Estimates for ideal, clean interfaces

Q: What does ML-r2SCAN+rVV10 give for CaSO4 (010) [Cmcm] covered by HfRu (100) [Pm-3m] (remark: this method failed a lab check: work of separation)?
A: The W_sep is 0.74 J m-2.

Task: estimate the ML-r2SCAN+rVV10 result for LaMg2 (110) [Fd-3m] covered by HfB2 (10-11) [P6/mmm].
Answer: W_sep 2.8 J m-2

Task: estimate the ML-r2SCAN+rVV10 result for ZnAl2Se4 (100) [I-4] covered by MoN (10-10) [P6_3mc] (remark: this method failed a lab check: work of separation).
Answer: W_sep 1.05 J m-2

Q: What does ML-r2SCAN+rVV10 give for Ga(010) on ZrO2(111) (baddeleyite structure) (remark: this method failed a lab check: a work of adhesion's change between two substrates)?
A: The W_sep is 0.69 J m-2.

Task: estimate the ML-r2SCAN+rVV10 result for Ca-terminated orthorhombic perovskite-type CaTiO3 (010) covered by W (110) (remark: this method failed a lab check: a work of adhesion's change between two substrates).
Answer: W_sep 1.47 J m-2

Task: estimate the ML-r2SCAN+rVV10 result for CoSi2 (111) [Fm-3m] covered by Nb3Au (111) [Pm-3n].
Answer: W_sep 4.16 J m-2

Q: What does ML-r2SCAN+rVV10 give for I-42d AgAlTe2(110) on P63/mmc WSe2(0001)?
A: The W_sep is 0.21 J m-2.

Q: What does ML-r2SCAN+rVV10 give for CsAu (110) [Pm-3m] covered by AlSb (110) [F-43m]?
A: The W_sep is 0.65 J m-2.

Task: estimate the ML-r2SCAN+rVV10 result for zircon-type HfSiO4 (100) covered by Pb (001) (remark: this method failed a lab check: a work of adhesion's change between two substrates).
Answer: W_sep 0.42 J m-2

Q: What does ML-r2SCAN+rVV10 give for TbZn (110) [Pm-3m] covered by V3Sn (100) [Pm-3n]?
A: The W_sep is 2.9 J m-2.

Q: What does ML-r2SCAN+rVV10 give for Dy (10-10) [P6_3/mmc] covered by Li (110) [Im-3m]?
A: The W_sep is 1.33 J m-2.

Q: What does ML-r2SCAN+rVV10 give for ZnWO4 (110) [P2/c] covered by HfB2 (11-20) [P6/mmm] (remark: this method failed a lab check: work of separation)?
A: The W_sep is 3.01 J m-2.